# Properties predicted by machine learning for known or invented materials

compound	symmetry	system	functional	formation enthalpy [eV]
tetragonal Ge2 O7 Tm2	P4_12_12, tetragonal	V_Ge[0] center, Ge-rich	ML-DFT-r2SCAN	9.56
cubic Mn4 N3	Pm-3m, cubic	V_Mn[0] center, Mn-rich	ML-DFT-r2SCAN	1.08
tetragonal Cu6 O8 Ru1	I4/mmm, tetragonal	V_O[0] center, O-rich	ML-DFT-r2SCAN	2.38
Sr2HgSnTe4	I-42m	neutral Sr vacancy, Sr-rich	ML-DFT-r2SCAN	4.48
tetragonal H1 Nd2 Y2	P4/mmm, tetragonal	V_Y[0] center, Y-rich	ML-r2SCAN+rVV10	1.85
tetragonal O4 Se1 Zn1	I4_1/a, tetragonal	V_O[0] center, O-rich	ML-DFT-r2SCAN	1.07
Y3Ga3Cr2O12	Ia-3d	neutral Y vacancy, Y-rich	ML-r2SCAN+U	12.76
Pt4Ge	Cmmm	neutral Ge vacancy, Ge-rich	ML-DFT-r2SCAN	2.05
monoclinic Ho2 O9 Y4	P2_1/c, monoclinic	V_O[0] center, O-rich	ML-DFT-HSE06	6.60
tetragonal La2 S1 Sb2 Te1	P4mm, tetragonal	V_Te[0] center, Te-rich	ML-r2SCAN+rVV10	2.47
orthorhombic Hf4 N2 Zn1	Cmcm, orthorhombic	V_N[0] center, N-rich	ML-DFT-r2SCAN	4.48
tetragonal Ru3 Ti5	P4/mmm, tetragonal	V_Ru[0] center, Ru-rich	ML-DFT-r2SCAN	2.88
tetragonal Al1 Au4 Sn3 Y2	P-4m2, tetragonal	V_Sn[0] center, Sn-rich	ML-DFT-r2SCAN	0.57
Cr4GaCoC2	Pmmn	neutral Ga vacancy, Ga-rich	ML-DFT-r2SCAN	2.09
rhombohedral Al7 In1 O12	R-3, rhombohedral	V_In[0] center, In-rich	ML-DFT-r2SCAN	8.34
HfTa2GeC2	P63/mmc	neutral Ge vacancy, Ge-rich	ML-DFT-r2SCAN	1.20